These calculated values have been blurred a little, so none is exact.

The value we adopt for the approximate HSE06 segregation energy (from the interior of GaN) of interstitial Cu at the AlN/GaN(0001) interface (2.85·10¹⁴ at./cm²) is 0.25 eV.
System: a K$_{0.5}$Ag$_{0.5}$NbO$_3$/LaAl$_{0.75}$In$_{0.25}$O$_3$ heterostructure on a (001) K$_{0.5}$Ag$_{0.5}$NbO$_3$ substrate; functional: approximate dielectric-dependent hybrid with spin–orbit coupling; hole barrier from the first layer into the second: about 0.48 eV.
Q: What is the approximate r²SCAN vacancy formation energy for diffusion of W-site Zn via W vacancies in W? A: about 2.65 eV.
The approximate r2SCAN+rVV10 with HSE06 band edges value of the electron barrier from the lower sheet into the upper for LaOBr on ZrSe3 is about 1.9 eV.
The entry for a Ga–N defect pair ($\mathrm{Ga_{Sn}}$–$\mathrm{N_{O}}$) in rutile O$_2$Sn (P4$_2$/mnm) records the approximate HSE06 binding energy (positive if they attract) (between neutral defects) as about 0.4 eV.
The approximate r²SCAN result for the unrelaxed work of separation of the Ni$_3$Tc/a-HfSiO$_4$ interface (remark: a learned potential made the glass) is 1.0 J/m².
For reference, the approximate r²SCAN segregation energy at the deepest site for As solute in Cu at 800 K is about -0.99 eV.
In this work, the migration barrier (along [0 1 0]) for Zr hopping between interstitial positions in ordered crystalline GaInO$_4$Zn (P2/m, charge state +4) (remark: In r2SCAN a form with the displaced host atom further from the guest, or the host further rearranged, lies up to 0.9 eV below the lowest compact form) at the approximate HSE06 level is about 1.94 eV.
Within the approximate r2SCAN+rVV10 with HSE06 band edges approximation, the conduction offset (film less substrate) for the zinc-blende aluminum antimonide (110)/tetragonal nickel fluoride (110) heterojunction takes the value -1.05 eV.
Turning to wide sample 9 of the a-Ti$_{0.50}$(Si,Ge)0.50/Si$_{0.5}$Ge$_{0.5}$ interface with the Ge atom at film site 5 replaced by B (coordination shell of 2 Ti, 2 Ge and 2 Si), the approximate r2SCAN (VASP, relaxed, force limit: 0.01) shift of the electron barrier amounts to about 0.08 eV.
The value we adopt for the approximate r²SCAN unrelaxed work of separation of the crystalline Nb$_3$TiC$_4$/a-HfO$_2$ interface, interfacial oxygen 4.5 nm⁻² (remark: a learned potential made the glass) is about 3.1 J/m².
If approximate r2SCAN (Ansatz, relaxing) is used for a Σ9(114) grain boundary in Cu with O in hole 1 and O for its roomy atom, the resulting segregation energy per defect is about -0.6 eV.
Note on the Ge/Si(001) heterojunction with Cu incorporated interstitially at the interface (1.69·10¹⁴ at./cm²) (remark: another sort of site lies lower): segregation energy (from the interior of Ge) with approximate HSE06 is about -0.41 eV.
[approximate r2SCAN with hybrid band edges] The electron barrier for amorphous Si2Y2O7 on 4H-SiC (remark: a learned potential made the glass; this method failed a lab check: barrier for electrons) is 1.7 eV.
For a system consisting of Ti on Hf's site next to a vacancy of Si in HfSiO4 (I41/amd) (remark: Ti_Hf–v_Si(-4) may not be converged; the host may rearrange around Ti_Hf–v_Si(-5); Ti_Hf–v_Si(-5) may not be converged; Ti_Hf–v_Si can rearrange into a lower defect), the approximate HSE06 transition level above valence band (-4/-5) is 5.58 eV.
If you need the metastable transition level below conduction band (+8/+7) for N on O's site next to N on O's site in hexagonal La2O3 (P-3m1) (remark: the host may rearrange around N_O–N_O(+8); N_O–N_O(+8) may not be converged; a level of N_O–N_O may be missing), approximate HSE06 gives about 4.2 eV.
Next is C-site B ($\mathrm{B_{C}}$) in 4H-CSi, where approximate HSE06 puts the transition level above valence band (0/-1) at about 0.83 eV.
The approximate HSE06 result for the migration barrier (in all three dimensions) of Mo migration by the interstitial mechanism in SiC (F-43m, 3C, charge 0) is 2.49 eV.
